compound & method & remark & result \\
\hline
glassy Si$_{16}$Se$_{69}$S$_{15}$ & ML-r²SCAN+rVV10 & a learned potential made the glass & Young's modulus 11 GPa \\
perovskite GaHoO$_{3}$ & ML-r2SCAN & - & mean lattice thermal conductivity with one isotope of each element at 300 K by the Boltzmann equation in r2SCAN 7 W/(m K) \\